Surrogate-model predictions

Within ML-r2SCAN+rVV10, the rhombohedral SrNiF₆(112̄0)/orthorhombic CaCl₂(100) interface is found to have a W_sep of 0.5 J/m2.